# ML estimates for real and hypothetical materials (not simulated directly)

Ga2SbTe4 (P4/nnc); ML-r²SCAN+rVV10 (remark: without LO-TO splitting); highest-frequency Γ mode without LO–TO splitting 239 cm^-1
Ca3 F40 Pb1 Ti8 (Cm, no. 8); ML-PBE0 (remark: without LO-TO splitting); highest-frequency Γ mode without LO–TO splitting 743 cm^-1
As1 F12 Mn1 Ta1 (C2/c, no. 15); ML-r²SCAN+U+rVV10 (remark: without LO-TO splitting); highest-frequency Γ mode without LO–TO splitting 778 cm^-1
Ca3 Mg3 Mn1 O8 (I$\bar{4}$2m, no. 121); ML-PBEsol+U (remark: without LO-TO splitting); highest-frequency Γ mode without LO–TO splitting 625 cm^-1
Au2 In1 Y1 (Fm$\bar{3}$m, no. 225); ML-r2SCAN meta-GGA (remark: without LO-TO splitting); highest-frequency Γ mode without LO–TO splitting 141 cm^-1
O18 Rh11 V1 (Pc, no. 7); ML-r²SCAN+U (remark: without LO-TO splitting); highest-frequency Γ mode without LO–TO splitting 676 cm^-1
In1 S6 Sc3 (C2/m, no. 12); ML-r2SCAN meta-GGA (remark: without LO-TO splitting); highest-frequency Γ mode without LO–TO splitting 357 cm^-1
Li4 Ni3 O16 Ti5 (P2$_{1}$, no. 4); ML-r²SCAN+U (remark: without LO-TO splitting); highest-frequency Γ mode without LO–TO splitting 785 cm^-1
Ga1 O6 Te1 Y1 (P$\bar{3}$1c, no. 163); ML-r2SCAN meta-GGA (remark: without LO-TO splitting); highest-frequency Γ mode without LO–TO splitting 744 cm^-1
NiSb2O6 (P-31m); ML-r²SCAN+U (remark: without LO-TO splitting); highest-frequency Γ mode without LO–TO splitting 694 cm^-1
Be$_{14}$H$_{10}$C$_{15}$N$_{14}$O$_{11}$ (P$\bar{4}$m2, no. 115); ML-r²SCAN+rVV10 (remark: without LO-TO splitting); highest-frequency Γ mode without LO–TO splitting 2987 cm^-1
Hf2Se (C2/m); ML-r2SCAN meta-GGA (remark: without LO-TO splitting); highest-frequency Γ mode without LO–TO splitting 203 cm^-1
Al1 Bi1 Co1 O4 (P4$_{1}$22, no. 91); ML-r²SCAN+U (remark: without LO-TO splitting); highest-frequency Γ mode without LO–TO splitting 715 cm^-1
Al2CoCrO6 (P21/c); ML-r²SCAN+U (remark: without LO-TO splitting); highest-frequency Γ mode without LO–TO splitting 790 cm^-1
Mg1 Rh2 Se2 Te2 (C2/m, no. 12); ML-r2SCAN meta-GGA (remark: without LO-TO splitting); highest-frequency Γ mode without LO–TO splitting 254 cm^-1
Be4 N2 O3 Si1 (Pbcm, no. 57); ML-r2SCAN meta-GGA (remark: without LO-TO splitting); highest-frequency Γ mode without LO–TO splitting 1069 cm^-1
B3 I1 N3 Sb2 Te1 (P321, no. 150); ML-r²SCAN+rVV10 (remark: without LO-TO splitting); highest-frequency Γ mode without LO–TO splitting 1321 cm^-1
Ca3W2O9 (P21/m); ML-HSE06 hybrid DFT (remark: without LO-TO splitting); highest-frequency Γ mode without LO–TO splitting 945 cm^-1
B2 K3 O6 Y1 (P$\bar{1}$, no. 2); ML-r2SCAN meta-GGA (remark: without LO-TO splitting); highest-frequency Γ mode without LO–TO splitting 1325 cm^-1
K2EuSiSe5 (P21/c); ML-r2SCAN meta-GGA (remark: without LO-TO splitting); highest-frequency Γ mode without LO–TO splitting 433 cm^-1
RaSiOF4 (Pbcm); ML-r2SCAN meta-GGA (remark: without LO-TO splitting); highest-frequency Γ mode without LO–TO splitting 940 cm^-1
Ba3Sr2Ti8O22 (P21/c); ML-r2SCAN meta-GGA (remark: without LO-TO splitting); highest-frequency Γ mode without LO–TO splitting 903 cm^-1
O7 Pb2 Ta2 (C2, no. 5); ML-r2SCAN meta-GGA (remark: without LO-TO splitting); highest-frequency Γ mode without LO–TO splitting 880 cm^-1
Ni1 O5 Ra1 Rh2 (C2/c, no. 15); ML-r2SCAN meta-GGA (remark: without LO-TO splitting); highest-frequency Γ mode without LO–TO splitting 609 cm^-1
Al3 F3 O12 Se2 Te1 (Fddd, no. 70); ML-r2SCAN meta-GGA (remark: without LO-TO splitting); highest-frequency Γ mode without LO–TO splitting 1016 cm^-1
Mg1 O9 Te3 Zn2 (P3$_{2}$21, no. 154); ML-r2SCAN meta-GGA (remark: without LO-TO splitting); highest-frequency Γ mode without LO–TO splitting 810 cm^-1
Se5 Y2 Zr1 (Cc, no. 9); ML-r²SCAN+rVV10 (remark: without LO-TO splitting); highest-frequency Γ mode without LO–TO splitting 243 cm^-1
Cd14 Co1 Mn1 O16 (P4/mmm, no. 123); ML-r²SCAN+U (remark: without LO-TO splitting); highest-frequency Γ mode without LO–TO splitting 506 cm^-1
Br3 Tl1 Zn1 (P1, no. 1); ML-r²SCAN+rVV10 (remark: without LO-TO splitting); highest-frequency Γ mode without LO–TO splitting 243 cm^-1
Co3 Pt1 Te8 (C2/m, no. 12); ML-r2SCAN meta-GGA (remark: without LO-TO splitting); highest-frequency Γ mode without LO–TO splitting 221 cm^-1
SnIrF6 (P-1); ML-r²SCAN+rVV10 (remark: without LO-TO splitting); highest-frequency Γ mode without LO–TO splitting 587 cm^-1
Pb1 Pr2 Se8 Si2 (Cc, no. 9); ML-HSEsol (remark: without LO-TO splitting); highest-frequency Γ mode without LO–TO splitting 461 cm^-1